Machine-learning estimates for known or invented materials:

a-Si₀.₀₆Te₀.₆₈Se₀.₁₇S₀.₀₉ by an ML model of a learned potential -> density ρ 5.06 g/cc
(010)-oriented MnZnP₇ surface (P1, No. 1), from the bulk band edges by ML-HSE06 -> VBM depth below vacuum 5.53 eV